Estimates, from a fitted model

Columns: ML-estimated elastic constant C44 [GPa]; ML-estimated elastic modulus [GPa]
NaSrHF2 | 29.3 71
LuFe2B2N | 114 293
RbNi13 (Fm-3c) | 82 174
La0.6Y0.4 | 17.3 41.3
Ca3NbAsC3O14 | 24.9 87
FeZnNi | 76 146
Cs3Ba3GaF12 | 13.7 40.7
MnAlGe2 (Fm-3m) | 57 134